# Properties predicted by machine learning for materials that may not exist

At the ML-r2SCAN+U shifted to the HSE06 gap level, Cu2GaCrO4 (space group P-3m1) shows an energy at which direct absorption first reaches 1 per micrometre of 3.71 eV.
According to ML-r2SCAN+rVV10 and r2SCAN, MgSrBaSbAs (space group Cmc2_1, orthorhombic) has a stiffness matrix element C66 of 32.2 GPa.
At the ML-DFT-r2SCAN level, SrMg4Co2N4 (space group P4/ncc) (at 300 K) shows a frequency at 50% cumulative lattice thermal conductivity of 62.9 cm-1.
According to ML-DFT-r2SCAN, C8H11N5O4 (space group P-1, triclinic) has a magnetic moment per atom of 0.000 μ_B/atom.
At the ML-r2SCAN+rVV10 shifted to the HSE06 gap level, H26C21I2N6O11 (space group P-1, triclinic) shows a direct-transition absorption coefficient α(589 nm) of 0.0 per μm.
At the ML-DFT-r2SCAN level, Mg9LaIn2 (space group P4/mmm) shows an imaginary part of the dielectric constant due to interband transitions at 1.25 eV of 48.9.
At the ML-r2SCAN+rVV10 with HSE06 band edges level, a F vacancy in CsMgTeF (space group P4/nmm, tetragonal) (at the defect's most favorable μ limit) (remark: further charges may be stable) shows a formation energy in the -1 charge state with the Fermi level at the valence band maximum of 4.11 eV.
At the ML-DFT-r2SCAN level, NiCuAl2B8 (space group Immm, orthorhombic) shows an imaginary part of the dielectric constant due to interband transitions at 1.5 eV of 14.6.
According to ML-DFT-r2SCAN, IrSr2SbO6 (space group P2_1/c, monoclinic) has a stiffness matrix element C12 of 139 GPa.
At the ML-DFT-r2SCAN level, YSO3Cl (space group Pnma, orthorhombic) (300 K) shows a four-phonon share of heat-carrying phonon scattering in per cent of 29.7.
According to ML-DFT-r2SCAN, CrAgTeO6 (space group Cc, monoclinic) (300 K) has a lattice thermal conductivity κ_L of 5.9 W/(m·K).
At the ML-r2SCAN + SOC level, YTlPO3F (space group P2_1/c, monoclinic) shows a valence-band spin splitting of 0.00 meV.
According to ML-DFT-r2SCAN, ZnV2B6 (space group Fddd, orthorhombic) has an E(lowest non-FM order) − E(FM) of -9 meV per magnetic atom.
According to ML-DFT-r2SCAN, Mn4Zr3Y (space group R-3m, rhombohedral) has a Young's modulus E of 96 GPa.
At the ML-DFT-r2SCAN level, SnHf3O8 (space group P-43m, cubic) (300 K) shows a frequency at 50% cumulative lattice thermal conductivity of 92 cm-1.
At the ML-r2SCAN+U+rVV10 shifted to the HSE06 gap level, BiPCl8 (space group Pbcm, orthorhombic) shows a birefringence Δn at 589 nm of 0.035.